Machine-learning estimates, not calculations

| Crystal | Space group | Case | Theory | Migration barrier [eV] |
|---|---|---|---|---|
| hafnium(IV) oxide | P21/c | interstitial Cr diffusion, monoclinic, q = 0 | ML-predicted HSE06 | 2.52 |